Estimates, from a fitted model

ML-estimated resistivity [μΩ-cm]:
Ta3As7 (Im-3m, No. 229) is 95
Cu0.036Ga0.004PdTe2 is 48.1
Al2Ga is 5.6
Nd0.87Ho0.13 is 85
La0.6Ce0.4 is 106
ScTa6Sn6 is 120
Ga3Sn7 is 30.6
Pr(Ge3Ni)4 is 74
SrNbSe3 is 263
ErCuRu4 is 67
BaGa9Co2 is 26.1
La0.5Y0.5VSb3 is 118
Zr2Hf3Fe is 89
Cr0.95Mn0.05 is 25.2
Cr0.93Fe1.07As is 301